Learned estimates of DFT results for real and hypothetical materials (not simulated directly):

Calculations on Ba3Ga3N5 [P-1, no. 2] with ML-DFT-r2SCAN yield an average energy of the polar longitudinal-optic modes of 46 meV.

With ML-DFT-r2SCAN, we obtain for Ca2TiTcO6 [P21/c] (at 300 K) a percentage share of four-phonon interactions in the scattering of heat-conducting phonons of 8.

With ML-r²SCAN shifted to the HSE06 gap, we obtain for Cd2S4Tl2U [C2/m, no. 12] a photovoltaic efficiency limit of a 0.5 μm film from direct optical transitions of 13 %.

With ML-r²SCAN+rVV10 shifted to the HSE06 gap, we obtain for C26H26Ag2I8O8 [P-1, no. 2] a predicted absorption onset relative to the band gap of 0.09 eV.